Estimates, from a fitted model

For each compound: ML-estimated bandgap [electronvolts]; ML-estimated Young's modulus [gigapascals]
Ce<sub>2</sub>Ag<sub>3</sub>PS<sub>7</sub> = 2.16 57
thulium titanium oxide (TmTiO<sub>3</sub>) = 1.33 200
Ca3Mo0.1O6W0.9 (P21/c) = 3.40 160
ordered Li<sub>0.5</sub>Rb<sub>1.5</sub>MoO<sub>4</sub> = 4.58 31
La2BaSnO6 = 4.37 140
K<sub>3</sub>PS<sub>2</sub>Se<sub>2</sub> = 2.95 19
thallium tantalum copper sulfide (Tl<sub>2</sub>TaCuS<sub>4</sub>) = 2.10 28
neodymium magnesium iridium oxide (Nd<sub>2</sub>MgIrO<sub>6</sub>) (P2<sub>1</sub>/c) = 0.78 180
BaEuSiPdS<sub>5</sub> = 1.78 58
sodium hafnium oxide (Na<sub>2</sub>Hf<sub>3</sub>O<sub>7</sub>) = 5.28 170
Gd<sub>0.8</sub>Tb<sub>3.2</sub>GaSbS<sub>9</sub> = 2.12 80
InBi<sub>2</sub>S<sub>4</sub>I = 1.47 46
Zn<sub>2</sub>H<sub>3</sub>Cl = 4.86 27
K0.9Rb0.1EuPSe4 = 1.96 26
Sn<sub>0.6</sub>Si<sub>0.4</sub>V<sub>4</sub>S<sub>8</sub> = 0.37 100
LiSnAs0.95Sb0.05 = 0.56 56